# Estimates from a network trained on simulations (not simulated directly)

When Hf$_4$Zr$_{14}$In$_9$CoCuPd$_8$ [P3] is calculated with ML-r²SCAN, the bulk modulus K is 122 GPa.
We ran ML-r²SCAN on Ca$_4$Sc$_3$ [R$\bar{3}$] and found that its bulk modulus K is 27 GPa.
We ran ML-r2SCAN+rVV10 on BaSb$_2$Se$_4$ [Cc] and found that its bulk modulus K is 24 GPa.
We ran ML-r²SCAN on Ca$_3$Ni$_6$As$_2$P$_4$ [Immm] and found that its bulk modulus K is 109 GPa.
We ran ML-r²SCAN on Y5Rh2Zn [I4/mcm] and found that its bulk modulus K is 66 GPa.
We ran ML-r²SCAN on Ba8Sr6Pt [R-3] and found that its bulk modulus K is 10 GPa.
We ran ML-r2SCAN+rVV10 on Tl$_3$InS$_2$ [P31m] and found that its bulk modulus K is 23 GPa.
When Mn7Al2Ga12Si9 [Amm2] is calculated with ML-r²SCAN, the bulk modulus K is 130 GPa.